Estimates for ideal, clean interfaces

ML-predicted r²SCAN+rVV10 predicts that palmierite-type Ba₃V₂O₈(011̄2)/cubic Li₂Te(110) has a work of separation W_sep of 0.65 J m-2. ML-predicted r²SCAN+rVV10 gives cubic V₃Sb(111)/rhombohedral Ba₂NF(011̄2) (remark: this method failed a lab check: work of separation) a work of separation W_sep of 0.61 J m-2. ML-predicted r²SCAN+rVV10 gives cubic ScF₃(100)/chalcopyrite MgGeAs₂(100) a work of separation W_sep of 1.23 J m-2. ML-predicted r²SCAN+rVV10 predicts that hexagonal WC(101̄0)/pyrochlore Ca₂Ta₂O₇(100) (remark: this method failed a lab check: work of separation) has a work of separation W_sep of 1.09 J m-2.